Please note that all values here are machine-learned estimates of the indicated method's results, not actual calculations or measurements. Some random noise has been added.

The surrogate HSE06 result for the defect-pair binding energy (all species neutral, positive for attraction) of the 1NN complex of one Mn atom in place of a host Ge atom with Cu occupying one Ge site in quartz-type GeO2 is 2.0 eV.
For the defect-pair binding energy (all species neutral, positive for attraction) for Ti occupying one Si site next to the C_i defect in Si3N4, the surrogate HSE06 value is 1.8 eV.
For Cr at an interstitial site as a nearest neighbour of Sb at a site normally held by Zn in ZnO, the surrogate HSE06 neutral-pair binding energy is 1.75 eV.
The surrogate HSE06 prediction for the association energy (energy released on pairing, with all species neutral) of one C atom in an interstitial position and an interstitial Co atom side by side in bulk 2H-WS2 is about 0.4 eV.
The neutral-pair binding energy (positive when the pair is more stable than its separate neutral parts) that surrogate HSE06 assigns to the V_Al defect immediately neighbouring an interstitial Ag atom in α-Al2O3 is 10.9 eV.
The complex binding energy (sum of the two neutral formation energies minus that of the neutral pair) for C on the O sublattice and an extra Na atom between lattice sites on neighbouring sites in GeO2 (P42/mnm), according to surrogate HSE06, is 1.7 eV.
Note on the nearest-neighbour pair of an adsorbed Fe atom and substitutional Sr on the W site in monolayer WSe2: defect binding energy (pair and separate parts all uncharged, positive means bound) with surrogate HSE06 is 1.71 eV.
Checked the surrogate HSE06 pair dissociation energy (energy needed to split the neutral pair into isolated neutral defects) for one B atom in place of a host Zr atom and Ni substituting for Zr side by side in monoclinic ZrO2 and got 0.5 eV.
When the nearest-neighbour configuration of the Pt_i defect and the F_i defect in Cu2O (Pn-3m) is treated with surrogate HSE06, the binding energy (separated minus paired, all defects neutral) is 2.1 eV.
Our surrogate HSE06 estimate of the neutral-pair binding energy for Pd at an interstitial site immediately neighbouring the Al_i defect in zircon, ZrSiO4 is 1.5 eV.
For interstitial Mn immediately neighbouring a single Nb atom replacing Si in 4H-SiC, we find the surrogate HSE06 pair binding strength (energy by which the neutral pair lies below its separate neutral constituents) to be about 1.2 eV.
The defect-pair binding energy that surrogate HSE06 assigns to the Cl-on-C substitution immediately neighbouring an interstitial Hf atom in SiC (P63mc) (remark: all defects neutral) is 1.00 eV.
Note that the surrogate HSE06 pairing energy (isolated neutral defects minus neutral pair, positive if bound) for Sb at a site normally held by C directly beside the Al_i defect in 3C-SiC is about -0.6 eV.
